Read every value below as a machine-learned estimate of what the stated method would give, not as a calculation or measurement. Some random noise has been added.

The ML-predicted HSE06 complex binding energy (sum of the two neutral formation energies minus that of the neutral pair) for the first-neighbour pair formed by Ga substituting for Ge and the Bi-on-Ge substitution in SiGe, ordered as zinc blende (the real alloy is random) is 1.2 eV.
Method: ML-predicted r2SCAN; property: minimum segregation energy (interface minus semiconductor interior, at the most favourable site); structure: an extra Zn atom between lattice sites where V3Ge meets SiGe(001) (remark: an idealized interface); value: -2.0 eV.
The table lists the ML-predicted r2SCAN minimum segregation energy (interface minus semiconductor interior, at the most favourable site) for substitutional In at the TiIr3/Si(001) interface (remark: an idealized interface) as about -1.2 eV.
Next is a single Ni interstitial in the first coordination shell of the Cu-on-Ge substitution in germanium (remark: all defects neutral), where ML-predicted HSE06 puts the pair binding energy at about 1.28 eV.
The short answer is that the ML-predicted HSE06 defect-pair binding energy for a single Mn interstitial with a single P atom replacing S as its nearest neighbour in bulk 2H-MoS2 (remark: all defects neutral) is about 1.8 eV.
